These calculated values have been blurred a little, so none is exact

Q: What does approximate hybrid DFT (HSE06) give for the S-N pair (S_O–N_O) in monoclinic hafnium dioxide (remark: a level of N_O–S_O may be missing)?
A: The association energy ((N_O-S_O)[+] from N_O[−] + S_O[2+], > 0 is attractive) is 2.05 eV.